# Values estimated by a neural network for known or invented materials (not calculations)

When KGeP (Pnma, No. 62) is calculated with ML-HSE06, the estimated E_g is 2.17 eV.
When K2AgNbTe4 (Fddd) is calculated with ML-GW (G0W0@r2SCAN), the estimated E_g is 2.07 eV.
We ran ML-HSE06 on BaSr2Mg6In3As9 (P63, No. 173) and found that its estimated E_g is 1.49 eV.
When AgAlP2S6 (P21, No. 4) is calculated with ML-HSE06, the estimated E_g is 3.22 eV.
We ran ML-GW (G0W0@r2SCAN) on SrErTl3CuB3S12 (P21/c, No. 14) (remark: 4f levels left out) and found that its estimated E_g is 2.29 eV.
We ran ML-HSE06 on Mn7CrSn7AsO32 (Pba2, No. 32) and found that its estimated E_g is 1.95 eV.
When LuCuO3 (C2/m, No. 12) is calculated with ML-HSE06, the estimated E_g is 1.80 eV.
When C2NbO5 (Cmcm, No. 63) is calculated with ML-HSE06, the estimated E_g is 1.15 eV.
We ran ML-HSE06 on C6H10Se18O2 (P-1) and found that its estimated E_g is 1.60 eV.
We ran ML-HSE06 on RhUSe3 (C222) and found that its estimated E_g is 0.00 eV.
We ran ML-HSE06 on Li5GaS4 (Pmmn, No. 59) and found that its estimated E_g is 4.24 eV.
When CH3VH3AsO2·H2O (P21, No. 4) is calculated with ML-HSE06, the estimated E_g is 3.39 eV.